Machine-learning estimates, not calculations

ML-estimated HSE06 run on A-type La₂O₃, iron-boron pair (Feᵢ–B(La)) (remark: shallow levels aren't counted) finished: transition level above valence band (+1/0) = 3.33 eV
ML-HSE06 run on α-Al2O3 in R-3c, Y on Al's site next to interstitial Cl (remark: shallow levels aren't counted) finished: transition level above valence band (0/-1) = 4.45 eV
estimated HSE06 run on indium phosphide (InP), fluorine-chlorine pair (F(P)–Cl(P)) (remark: shallow levels aren't counted) finished: transition level above valence band (+1/0) = 1.24 eV
estimated HSE06 run on 2H-WSe2 in P63/mmc, Ba on W's site next to interstitial Ni (remark: shallow levels aren't counted) finished: transition level above valence band (+1/0) = 0.17 eV
estimated HSE06 run on h-BN, niobium-aluminum pair (Nb(B)–Al(B)) (remark: shallow levels aren't counted) finished: transition level above valence band (+2/+1) = 1.76 eV
ML-HSE06 run on rutile TiO2 in P42/mnm, Ga on Ti's site next to N on O's site (remark: shallow levels aren't counted) finished: transition level above valence band (+4/+3) = 1.59 eV
ML-predicted HSE06 run on α-quartz SiO₂ in P3₂21, no. 154, fluorine-yttrium pair (Fᵢ–Y(Si)) (remark: shallow levels aren't counted) finished: transition level above valence band (+2/+1) = 0.07 eV
estimated HSE06 run on m-ZrO₂, potassium-nitrogen pair (Kᵢ–N(O)) (remark: shallow levels aren't counted) finished: transition level above valence band (+3/0) = 1.62 eV
ML-predicted HSE06 run on β-Si₃N₄, potassium-vacancy pair (Kᵢ–V(Si)) (remark: shallow levels aren't counted) finished: transition level above valence band (-1/-2) = 2.34 eV
ML-HSE06 run on zinc-blende Si₀.₅Ge₀.₅ in F4̄3m, no. 216, vacancy-magnesium pair (V(Ge)–Mg(Si)), ordered alloy (remark: shallow levels aren't counted) finished: transition level above valence band (-1/-2) = 0.57 eV
ML-estimated HSE06 run on cubic Y2O3 in Ia-3, S on O's site next to Sn on Y's site (remark: shallow levels aren't counted) finished: transition level above valence band (-1/-2) = 5.3 eV
estimated HSE06 run on Si, tin-gold pair (Sn(Si)–Au(Si)) (remark: shallow levels aren't counted) finished: transition level above valence band (0/-1) = 0.67 eV
ML-estimated HSE06 run on rutile SnO₂, vanadium interstitial defect next to a carbon dopant on an oxygen site (remark: shallow levels aren't counted) finished: transition level above valence band (+5/+3) = 1.31 eV
ML-HSE06 run on monoclinic HfO2 in P21/c, P on O's site next to W on Hf's site (remark: shallow levels aren't counted) finished: transition level above valence band (-1/-2) = 5.03 eV
ML-predicted HSE06 run on diamond (C), palladium-phosphorus pair (Pd(C)–P(C)) (remark: shallow levels aren't counted) finished: transition level above valence band (+2/+1) = 0.01 eV
ML-estimated HSE06 run on Cu2O in Pn-3m, Ga on Cu's site next to interstitial vanadium (V, which isn't a vacancy) (remark: shallow levels aren't counted) finished: transition level above valence band (+1/0) = 1.56 eV
ML-estimated HSE06 run on 4H-SiC in P6₃mc, no. 186, platinum-gallium pair (Pt(Si)–Ga(C)) (remark: shallow levels aren't counted) finished: transition level above valence band (+1/0) = 0.83 eV
ML-HSE06 run on bixbyite In₂O₃, scandium-beryllium pair (Sc(In)–Be(In)) (remark: shallow levels aren't counted) finished: transition level above valence band (0/-1) = 1.24 eV
ML-HSE06 run on monoclinic ordered Hf₀.₅Zr₀.₅O₂ in Pc, no. 7, zinc-iron pair (Zn(Zr)–Fe(Zr)), ordered alloy (remark: shallow levels aren't counted) finished: transition level above valence band (+2/+1) = 0.43 eV
ML-predicted HSE06 run on cubic Sc₂O₃ in Ia3̄, no. 206, phosphorus-molybdenum pair (P(O)–Mo(Sc)) (remark: shallow levels aren't counted) finished: transition level above valence band (0/-1) = 4.58 eV
estimated HSE06 run on ZnTe in F-43m, C on Zn's site next to Ga on Te's site (remark: shallow levels aren't counted) finished: transition level above valence band (+1/-1) = 1.14 eV
ML-HSE06 run on sphalerite (ZnS), oxygen-selenium pair (Oᵢ–Se(S)) (remark: shallow levels aren't counted) finished: transition level above valence band (0/-2) = 1.93 eV
surrogate HSE06 run on InGaZnO4 in P2/m, Na on Zn's site next to P on O's site, an ordered alloy (remark: shallow levels aren't counted) finished: transition level above valence band (0/-1) = 2.42 eV
ML-HSE06 run on gallium nitride (GaN), gallium-rhenium pair (Gaᵢ–Re(Ga)) (remark: shallow levels aren't counted) finished: transition level above valence band (+4/+3) = 0.56 eV
estimated HSE06 run on rutile GeO2 in P42/mnm, interstitial Co next to interstitial N (remark: shallow levels aren't counted) finished: transition level above valence band (+3/+2) = 0.75 eV
ML-HSE06 run on beta-Ga₂O₃ in C2/m, no. 12, iron-chlorine pair (Feᵢ–Cl(O)) (remark: shallow levels aren't counted) finished: transition level above valence band (+2/+1) = 3.25 eV
ML-estimated HSE06 run on CaF2 in Fm-3m, N on F's site next to interstitial Li (remark: shallow levels aren't counted) finished: transition level above valence band (+4/+3) = 1.54 eV
ML-HSE06 run on aluminum nitride (AlN), manganese-iron pair (Mn(Al)–Fe(Al)) (remark: shallow levels aren't counted) finished: transition level above valence band (0/-1) = 2.24 eV
estimated HSE06 run on aluminum arsenide (AlAs), fluorine-carbon pair (F(As)–C(As)) (remark: shallow levels aren't counted) finished: transition level above valence band (+1/0) = 1.21 eV
surrogate HSE06 run on gallium phosphide (GaP), tungsten-hafnium pair (W(Ga)–Hf(Ga)) (remark: shallow levels aren't counted) finished: transition level above valence band (+3/+2) = 0.15 eV